# Estimates from a network trained on simulations for materials that may not exist

Crystal; Theory; Remark; Static k value
a-Ge₀.₁₄Te₀.₀₄Se₀.₈₂; ML-r2SCAN; a learned potential made the glass; 8.7
a-Si₀.₅₃Ti₀.₄₇O₂; ML-r2SCAN; a learned potential made the glass; 8.8
a-Si-N-H-C (30 at.% N, 13 at.% H and 9 at.% C, balance Si, 2.235 g/cm3); ML-r2SCAN; a learned potential made the glass; 9.1
a-Y₀.₅₆Si₀.₃Lu₀.₁₄O₁.₆₅; ML-r2SCAN; a learned potential made the glass; 13.5
a-Al₀.₄₃Si₀.₃₃La₀.₂₄O₁.₆₆₅; ML-r2SCAN; a learned potential made the glass; 10.4
amorphous Si83Zr11Co6 oxide; ML-r2SCAN; a learned potential made the glass; 4.80
a-Si–C (47 at.% Si and 53 at.% C, 1.691 g/cm3); ML-r2SCAN; a learned potential made the glass; 9.1
a-W₀.₈₆B₀.₀₈Al₀.₀₆O₂.₇₉; ML-r2SCAN; a learned potential made the glass; 10.2
amorphous Zn83Ti12In5 oxide; ML-r2SCAN; a learned potential made the glass; 14.5
a-HfYOxNy (Hf:Y = 97:3, O:N = 50:50); ML-r2SCAN; a learned potential made the glass; 25.0
amorphous Zr97Zn3 oxide; ML-r2SCAN; a learned potential made the glass; 24.2
amorphous Hf40Al33Zr27 oxide; ML-r2SCAN; a learned potential made the glass; 17.2
a-Hf₀.₆₁N₀.₃₂H₀.₀₇ (2.048 g/cm3); ML-r2SCAN; a learned potential made the glass; 16.5
a-Ta₀.₄La₀.₃₅Hf₀.₂₅O₂.₀₂₅; ML-r2SCAN; a learned potential made the glass; 20.7
a-SiMgOxNy (Si:Mg = 74:26, O:N = 90:10); ML-r2SCAN; a learned potential made the glass; 5.85
a-In₀.₅₃Hf₀.₁₉Sn₀.₁₄Si₀.₁₄O₁.₇₃₅; ML-r2SCAN; a learned potential made the glass; 14.7
a-Si-H (28 at.% H, balance Si, 2.272 g/cm3); ML-r2SCAN; a learned potential made the glass; 14.3
amorphous Fe47Ge37Ti16 oxide; ML-r2SCAN; a learned potential made the glass; 12.1
a-Hf₀.₇₈Ti₀.₁₂Al₀.₁O₁.₉₅; ML-r2SCAN; a learned potential made the glass; 19.1
a-Hf₀.₆₈Nb₀.₃₂O₂.₁₆; ML-r2SCAN; a learned potential made the glass; 20.3
amorphous Zr52Ge44Al4 oxide; ML-r2SCAN; a learned potential made the glass; 14.5
amorphous Fe74K16P10 oxide; ML-r2SCAN; a learned potential made the glass; 10.9
amorphous Si58Ta32Co10 oxynitride with 50% N; ML-r2SCAN; a learned potential made the glass; 11.6
amorphous Si43Ta37Nb20 oxide; ML-r2SCAN; a learned potential made the glass; 10.4